Estimates from a network trained on simulations for known or invented materials.

When non-crystalline Y0.49Al0.24Ti0.2Zr0.07O1.635 is calculated with ML-r2SCAN+rVV10 (remark: a learned potential made the glass), the dens. is 4.6 g cm⁻³. When amorphous Ca62Zr38 is calculated with ML-r2SCAN meta-GGA (remark: a learned potential made the glass), the dens. is 2.7 g cm⁻³. We ran ML-r2SCAN meta-GGA on amorphous Zr55Cu22B13Ta10 (remark: a learned potential made the glass) and found that its dens. is 7.7 g cm⁻³. When a-Zr0.67Ta0.04P0.29 is calculated with ML-r2SCAN meta-GGA (remark: a learned potential made the glass), the dens. is 6.5 g cm⁻³.